crystal	symmetry	method	result
trigonal CaAs$_2$S$_6$	P3m1	ML-r²SCAN shifted to the HSE06 gap	Δn at 589 nm 0.3
LiCa6Cu36Ag4I4	P-1	ML-r2SCAN	bulk resistivity × electron mean free path 21 ×10⁻¹⁶ Ω m²
tetragonal Sr$_3$PdAl$_{12}$	P4/mmm	ML-r2SCAN	L* value 82
tetragonal LaPd$_4$Mg$_6$	I$\bar{4}$2m	ML-r2SCAN	lowest volume plasmon energy E$_p$ 10 eV